Surrogate-model predictions

ML-predicted r²SCAN+rVV10 run on IrGe (001) [Pnma]/AgInSe2 (101) [I-42d] junction (remark: this method failed a lab check: work of separation) finished: work of separation = 1.27 J/m²